Estimates, from a fitted model

# ML-estimated Vickers hardness H_V [GPa]; ML-estimated thermal conductivity λ [W/(cm K)]; ML-estimated volume per atom [Å³]
ScPt₃C, 5.7 0.091 14.20
Cr₄Sn₁₇Pd, 1.92 0.086 22.4
ScRh₃B₀.₃C₀.₇, 6.2 0.0355 13.25
Y₃Al, 1.57 0.084 27.8
Ti₀.₃Al₀.₇C, 15.5 0.274 10.32
DyZn₃AsS₇, 3.03 0.0113 21.5
Hf5CuIn3, 4.26 0.114 20.6
Er₂Ir₁.₉₆V₀.₀₄O₇, 11.9 0.0400 11.75